Learned estimates of DFT results for possibly hypothetical materials:

1. rhombohedral Sc4C3 (R-3c), (10-14) facet: ML-DFT (r2SCAN) ionization energy 3.0 eV
2. PtZr on a-HfO2: ML-DFT (r2SCAN) (remark: a learned potential made the glass) work of separation with slabs frozen at the interface geometry 3.2 J m⁻²
3. monoclinic Ti2Sc2O7 (C2/m), (110) facet, from the bulk band edges: ML-DFT (r2SCAN) ionization energy 7.7 eV
4. tetragonal SnNi2Sc2 (P4/mbm): ML-r²SCAN+rVV10 compression modulus 115 GPa
5. monoclinic PbPm3S2 (C2/c): ML-DFT (r2SCAN) bulk resistivity at room temperature 37 μΩ-cm
6. tetragonal MgSr4Ba11O16 (I4/mmm): ML-DFT (r2SCAN) effective hole mass 1.2 m0
7. a-B2O3 in contact with SiGe3: ML-r²SCAN with hybrid band edges (remark: a learned potential made the glass; this method failed a lab check) conduction band discontinuity (B2O3 relative to SiGe3) 4.5 eV
8. monoclinic NbNiAg3O5 (C2/m): ML-r²SCAN+U effective hole mass 2.0 m0
9. tetragonal RuSr2N2 (I4/mmm), (001) facet: ML-r²SCAN+rVV10 vacuum work function 1.8 eV
10. Mg4Pd3 (P6/mmm), (20-21) surface: ML-DFT (r2SCAN) vacuum work function 3.8 eV
11. ScZrZn (Cmcm), Zn migration by the interstitial mechanism, path: the easiest: ML-r²SCAN on a learned potential's paths migration barrier 0.4 eV
12. SnO(001)/WSe2(0001) heterojunction: ML-r²SCAN+rVV10 with HSE06 band edges barrier height for holes going from SnO to WSe2 0.6 eV
13. C2H12BCl3N2 (P21/m): ML-hybrid DFT (HSE06) estimated band-gap energy 7.0 eV
14. junction between In0.4375Al0.1875Ga0.375As0.5Sb0.5 and In0.0625Ga0.9375As0.3125Sb0.6875 on InAs(001): ML-HSE06 with spin–orbit coupling (remark: this method failed a lab check) barrier height for holes going from In0.4375Al0.1875Ga0.375As0.5Sb0.5 to In0.0625Ga0.9375As0.3125Sb0.6875 -0.3 eV
15. crystalline W3TaN4 on amorphous Al2O3 with 4.5 O/nm² between them: ML-DFT (r2SCAN) (remark: a learned potential made the glass; this method failed a lab check) metal gate effective work function 5.0 eV
16. triclinic Cs3K4As3P6Pt2O28 (P-1): ML-DFT (r2SCAN) average electron effective mass 8 m0